Formula	Space group	Case	Method	Remark	Result
IrRh₄Zn₂In	#123	-	ML-DFT-r2SCAN	-	interband ε2 at 0.75 eV 51.1
Y3SbS6	Cmc21	at 300 K	ML-DFT-r2SCAN	-	phonon frequency below which 50% of the heat is carried 38.8 cm-1
RbAuBr4	P21/c	-	ML-r2SCAN+rVV10	-	predicted lowest direct energy gap with spin–orbit effects 1.38 eV
La₃Al₂Cu₇Ag	#38	-	ML-DFT-r2SCAN	-	root-mean-square Fermi velocity 3.46 ×10⁵ m/s
Cs2Sr2IrAsO6	P21	-	ML-DFT-r2SCAN	-	predicted minimum vertical gap between the valence and conduction bands 1.98 eV
Au(001) on AlF3(01−12) (rhombohedral trifluoride structure)	-	-	ML-r2SCAN+rVV10	-	interlayer distance at the interface 2.32 Å
PbZrIr₂	#157	-	ML-DFT-r2SCAN	-	T_lum (film thickness 10 nm) 22.2 %
Fe₁₁O₁₆	#20	-	ML-r2SCAN+U	-	vibrational free energy at 1000 K -207 meV per atom
LaP₄Al₂	#71	-	ML-DFT-r2SCAN	-	C_abs/V of a small sphere in water (400–700 nm) 8.59 μm²/μm³
NaRe4Sb12	Im-3	-	ML-DFT-r2SCAN	-	density of states at the Fermi level with spin-orbit coupling 0.568 per eV per atom
Rh₂MgNi₄Sn₃	#115	-	ML-DFT-r2SCAN	-	ħω_p (max) 4.95 eV
LaAl₂GaSi	#129	-	ML-DFT-r2SCAN	-	interband ε2 at 1.25 eV 35.0
Sr₂Al₂Se₅	#15	-	ML-DFT-r2SCAN	-	vibrational free energy at 100 K 24.5 meV per atom
ThMn₁₂	#119	-	ML-DFT-r2SCAN	-	C_abs/V of a small sphere in water (700–1350 nm) 4.38 μm²/μm³
non-crystalline Ta₂O₅-TiO₂-MgO (molar ratio 46:43.8:10.2)	-	-	ML-r2SCAN with HSE06's shift	a learned potential made the glass; this method failed a lab check	refractive index at 633 nm 2.169
Mn2CoNiSb28	Amm2	-	ML-DFT-r2SCAN	-	electronic density of states at the Fermi level N(EF) 0.236 per eV per atom
Sc₂MgAu₃	#99	-	ML-DFT-r2SCAN	-	ε2 at 633 nm 14.6
AgIn₂AsSe₂	#8	at 300 kelvin	ML-r2SCAN+rVV10	-	phonon frequency below which 90% of the heat is carried 92 cm-1
Ac₂O₃	#206	F_{O} defect	ML-DD-RSH-CAM	further charges may be stable	trap depth Ec − Et (+1/0) 0.40 eV
Ir5Al	C2/m	-	ML-DFT-r2SCAN	-	interband ε2 at 1.5 eV 46.7
Rh5S6	Pnma	-	ML-DFT-r2SCAN	-	lowest plasma frequency ωp 1.16 eV
Al₄CuRhSe₈	#8	-	ML-DFT-r2SCAN	-	highest longitudinal piezoelectric constant e 0.24 C/m²
RbBa₂IO₆	#216	-	ML-DFT-r2SCAN	-	bandgap calculated with spin–orbit coupling (SOC) 3.51 eV
CaPd₂Si₂	#139	-	ML-DFT-PBEsol	-	theoretical density 6.00 g/cm³
FrCaI₃	#32	-	ML-r2SCAN+rVV10 shifted to the HSE06 gap	-	photon energy hν at the 10 per micron onset of direct absorption 5.39 eV
cubic tin telluride (110)/cubic boron phosphide (110) heterointerface	-	-	ML-r2SCAN+rVV10 with HSE06 band edges	-	conduction band step from BP to SnTe -0.96 eV
CsSrVSe₄	#113	-	ML-r2SCAN with spin–orbit coupling	-	r2SCAN band gap with spin-orbit coupling 1.24 eV
Y4Ta4InCoRh3	Pm	-	ML-DFT-r2SCAN	-	interband ε2 at 2 eV 21.6
Ac₂ZnZrO₆	#148	-	ML-r2SCAN with spin–orbit coupling	-	spin-splitting energy ΔE (VB) 0.00 meV
LiNa₂TbCl₆	#146	-	ML-DFT-HSE06	4f levels left out	predicted lowest direct energy gap with spin–orbit effects 6.71 eV
In₅P₃S₃	#25	-	ML-DFT-r2SCAN	-	C66 5.0 GPa
SrMgO3	Pnma	-	ML-r2SCAN shifted to the HSE06 gap	-	photovoltaic efficiency limit of a 0.5 μm film from direct optical transitions 0.0 %